Approximate values: calculated results with some random noise added.

In this work, the Eb (isolated defects minus complex) for neutral defects for Mn on Ga's site next to O on N's site in wurtzite GaN (P63mc) at the approximate DFT-HSE06 level is about 2.65 eV.
With approximate r2SCAN+rVV10 with HSE06 band edges, the conduction band offset Ec(Si3Ge) − Ec(Sr3Ti2O7) for Si3Ge (110) (P-4m2) [diamond structure (100)]/Sr3Ti2O7 (001) (I4/mmm) is about 1.04 eV.
In the approximate DFT-HSE06 description of a silicon-on-germanium substitution adjacent to a hafnium-on-germanium substitution (Si_Ge–Hf_Ge) in alpha-quartz GeO2 (P3121), the Eb (isolated defects minus complex) for Fermi level at the conduction band minimum is about -0.3 eV.
Within approximate HSE06 + spin-orbit coupling, the conduction band offset Ec(In0.75Al0.25Sb) − Ec(InSb) for the InSb/Al0.25In0.75Sb heterojunction, pseudomorphic on InAs0.3125Sb0.6875(001) comes to about 0.22 eV.
